Estimates for ideal, clean interfaces

[ML-predicted r2SCAN+rVV10] film of cubic MgPd(111) on cubic VTc(100): work of separation = 3.7 J/m²
[ML-predicted r2SCAN+rVV10] film of cubic HoTl(100) on cubic zinc sulfide (100) (remark: this method failed a lab check: work of separation): work of separation = 2.7 J/m²
[ML-predicted r2SCAN+rVV10] R-3m RbLaSe2(10-14) on Fm-3m PbSe(110): work of separation = 0.5 J/m²
[ML-predicted r2SCAN+rVV10] film of cubic VIr3(100) on rhombohedral Ca2PI(10-14) (remark: this method failed a lab check: work of separation): work of separation = 2.1 J/m²
[ML-predicted r2SCAN+rVV10] film of cubic lithium hydride (100) on tin selenide (111) [Cmcm]: work of separation = 0.4 J/m²
[ML-predicted r2SCAN+rVV10] Fm-3m Al(110) on P-3m1 TiSe2(0001): work of separation = 0.9 J/m²
[ML-predicted r2SCAN+rVV10] P-3m1 Sc2C(0001) on I41/a BaWO4(101) (remark: this method failed a lab check: work of separation): work of separation = 1.2 J/m²
[ML-predicted r2SCAN+rVV10] AgMg(110)/berlinite-structured aluminum phosphate (10−12) interface (remark: this method failed a lab check: a work of adhesion's change between two substrates): work of separation = 0.8 J/m²
[ML-predicted r2SCAN+rVV10] film of cubic Co2MnSi(110) on cubic strontium telluride (100) (remark: this method failed a lab check: work of separation): work of separation = 1 J/m²
[ML-predicted r2SCAN+rVV10] R-3m KSmS2(10-14) on Fm-3m CsF(100): work of separation = 0.6 J/m²
[ML-predicted r2SCAN+rVV10] Fd-3m YPt2(100) on Pnma ZrGe(110): work of separation = 2.9 J/m²
[ML-predicted r2SCAN+rVV10] film of rhombohedral rubidium iodate (11-20) on monoclinic barium bismuthate (10-1): work of separation = 0.8 J/m²
[ML-predicted r2SCAN+rVV10] film of hexagonal YCu5(0001) on orthorhombic molybdenum digermanide (100): work of separation = 3.2 J/m²
[ML-predicted r2SCAN+rVV10] P-4m2 Si3Ge(112) [diamond structure (110)] on Pnma GdScO3(001): work of separation = 2 J/m²
[ML-predicted r2SCAN+rVV10] F-43m InP(110) on R-3c IrF3(10-14): work of separation = 2.3 J/m²
[ML-predicted r2SCAN+rVV10] film of tetragonal tin(100) on cubic vanadium dihydride (110): work of separation = 1.5 J/m²
[ML-predicted r2SCAN+rVV10] film of cubic PrPt2(110) on cubic ZrW2(110): work of separation = 4.9 J/m²
[ML-predicted r2SCAN+rVV10] film of cubic yttrium antimonide (100) on tetragonal Zr3GeO8(001) (remark: this method failed a lab check: work of separation): work of separation = 1.1 J/m²
[ML-predicted r2SCAN+rVV10] film of cubic palladium diarsenide (110) on monoclinic tantalum triselenide (001): work of separation = 0.7 J/m²
[ML-predicted r2SCAN+rVV10] film of hexagonal magnesium(0001) on cubic lead titanate (110) (remark: this method failed a lab check: work of separation): work of separation = 1.9 J/m²
[ML-predicted r2SCAN+rVV10] film of cubic LaRu2(110) on cubic AuZn(110): work of separation = 3 J/m²
[ML-predicted r2SCAN+rVV10] film of orthorhombic cobalt monoboride (210) on cubic iron(110): work of separation = 4.9 J/m²
[ML-predicted r2SCAN+rVV10] film of hexagonal Ta2AlC(0001) on cubic lithium selenide (111) (remark: this method failed a lab check: work of separation): work of separation = 1 J/m²
[ML-predicted r2SCAN+rVV10] film of hexagonal ThNi2(10-11) on cubic boron phosphide (110) (remark: this method failed a lab check: work of separation): work of separation = 2.7 J/m²